formula; method; unrelaxed work of separation [J/m²]
MoSi2(110)/1L-Bi2Te3; ML-r2SCAN+rVV10; 1.14
monolayer GaTe on NbN(100); ML-r2SCAN+rVV10; 0.86